Within ML-r2SCAN meta-GGA, CeCoSi2 in Cmcm, No. 63 is found to have a logarithmic derivative of the magnetic moment with respect to volume of 5.97.

Within ML-r2SCAN meta-GGA, Ni9PdSb2 in P4/mmm, No. 123 is found to have a logarithmic derivative of the magnetic moment with respect to volume of 2.43.

RuPd2 in Immm, No. 71 was studied in ML-r2SCAN meta-GGA, where its logarithmic derivative of the magnetic moment with respect to volume equals 3.26.

Within ML-r2SCAN meta-GGA, Ta3Ti2VGe9 in Pmmn, No. 59 is found to have a logarithmic derivative of the magnetic moment with respect to volume of 6.34.